# Properties predicted by machine learning

[ML-HSE06 + spin-orbit coupling] In0.1875Ga0.8125As0.125Sb0.875/AlAs interface, (001) orientation, at the in-plane lattice constant of InP (remark: this method failed a lab check): valence band offset (first layer relative to the second layer) = 1.27 eV
[ML-HSE06 + spin-orbit coupling] InxGa1−xP (x = 0.375)/In0.0625Al0.25Ga0.6875As0.4375Sb0.5625 interface, (001) orientation, at the in-plane lattice constant of InP (remark: this method failed a lab check): valence band offset (first layer relative to the second layer) = -0.56 eV
[ML-HSE06 + spin-orbit coupling] Al0.75Ga0.25As0.3125P0.5625Sb0.125/In0.1875Al0.25Ga0.5625As0.75Sb0.25 interface, (110) orientation, at the in-plane lattice constant of Ge (remark: this method failed a lab check): valence band offset (first layer relative to the second layer) = -0.77 eV
[ML-HSE06 + spin-orbit coupling] GaSb/AlxGa1−xSb (x = 0.75) interface, (001) orientation, at the in-plane lattice constant of In0.875Al0.125As (remark: this method failed a lab check): valence band offset (first layer relative to the second layer) = 0.33 eV
[ML-HSE06 + spin-orbit coupling] InxAl1−xAs (x = 0.25)/InxAl1−xAs (x = 0.3125) interface, (001) orientation, at the in-plane lattice constant of In0.1875Ga0.8125As (remark: this method failed a lab check): valence band offset (first layer relative to the second layer) = -0.07 eV
[ML-HSE06 + spin-orbit coupling] InSb/In0.5Al0.125Ga0.375Sb interface, (110) orientation, at the in-plane lattice constant of InP (remark: this method failed a lab check): valence band offset (first layer relative to the second layer) = 0.22 eV
[ML-HSE06 + spin-orbit coupling] In0.125Al0.8125Ga0.0625N/In0.25Al0.75N on GaN(0001) (remark: this method failed a lab check): valence band offset (first layer relative to the second layer) = -0.25 eV
[ML-HSE06 + spin-orbit coupling] ZnSe1−xTex (x = 0.125)/ZnS1−xSex (x = 0.625) interface, (110) orientation, at the in-plane lattice constant of GaAs (remark: this method failed a lab check): valence band offset (first layer relative to the second layer) = 0.40 eV